Estimated by a model fitted to DFT

formula & theory & remark & ideal work of separation [J/m2] \\
\hline
Pd$_{20}$Te$_{7}$(01$\bar{1}$2) (R$\bar{3}$) on a BaO(100) (Fm$\bar{3}$m) substrate & ML-r2SCAN+rVV10 & this method failed a lab check: work of separation & 0.93 \\
Ru(10$\bar{1}$1) (P6$_{3}$/mmc) on a Ca$_{3}$PN(110) (Pm$\bar{3}$m) substrate & ML-r2SCAN+rVV10 & this method failed a lab check: work of separation & 1.41 \\
Ni$_{2}$Ge(001) (Pnma) on a Nb$_{3}$Au(100) (Pm$\bar{3}$n) substrate & ML-r2SCAN+rVV10 & - & 4.39 \\
Pt$_{2}$Si(112) (I4/mmm) on a ScCl$_{3}$(0001) (R$\bar{3}$) substrate & ML-r2SCAN+rVV10 & this method failed a lab check: work of separation & 0.29 \\